Estimates from a network trained on simulations for materials that may not exist (not calculations).

Sr2ZrSe4 (Cmmm) by ML-r2SCAN -> energy of formation -1.98 eV per atom
Fe3NiAl4 (P4mm), (101) surface by ML-r2SCAN -> surface energy 2.07 J/m²
Pm-3m Fe4N(110) on P-4m2 InGaAs2(100) [zincblende (110)] by ML-r2SCAN+rVV10 with HSE06 band edges (remark: this method failed a lab check) -> electron barrier 0.09 eV
hexagonal YSi2(10-10) grown on CuGaSe2(103), lattice match 2 by ML-r2SCAN+rVV10 (remark: this method failed a lab check) -> work of separation 1.08 J/m²